Estimated by a model fitted to DFT

| crystal | theory | W_sep [J/m^2] |
|---|---|---|
| CaAl4O7(110) (C2/c)/InSe(0001) (P6_3/mmc) junction | estimated r²SCAN+rVV10 | 0.44 |